compound  functional  d_min (film–substrate) [Å]
tetragonal TiAl3(001)/hexagonal Pt2Ge(10-11)  ML-r2SCAN+rVV10  2.4
Cmcm BaPdS2(110) on Pnma Nb2C(201)  ML-r2SCAN+rVV10  2.4
cubic MgAl2O4(100)/cubic BaZrO3(100)  ML-r2SCAN+rVV10  1.8
rutile IrO2(100)/orthorhombic Au2O3(010)  ML-r2SCAN+rVV10  1.9